Machine-learning estimates, not calculations

formula, functional, ideal work of separation [J/m2]
Ti2O(01-11)/HgIn(11-20) interface, surrogate r2SCAN+rVV10, 1.99
Tm(10-10)/Ni3B(011) interface, surrogate r2SCAN+rVV10, 4.28